Surrogate-model predictions

c-In2O3, nearest-neighbor Ba_In–Cl_O pair by ML-predicted DFT-HSE06 -> Eb (> 0 is attractive) for neutral defects 2.42 eV